Machine-learning estimates, not calculations

formula & method & remark & W_sep [J/m²] \\
\hline
Li(100) [Im3̄m]/FeNi₃(100) [Pm3̄m] stack & ML-estimated r2SCAN+rVV10 & - & 2.68 \\
PaAs(100) [Fm3̄m]/Cu₂ZnSnSe₄(100) [I4̄] stack & ML-estimated r2SCAN+rVV10 & this method failed a lab check: work of separation & 1.41 \\